Estimates from a network trained on simulations

At the ML-r2SCAN level, tetragonal Y2IrPt3Ga4 in P-4m2 shows a Fermi-surface rms average of vF of 5.1 ×10⁵ m/s.
At the ML-r2SCAN level, hexagonal LaNi2Al3 in P6/mmm shows a Fermi-surface rms average of vF of 5.3 ×10⁵ m/s.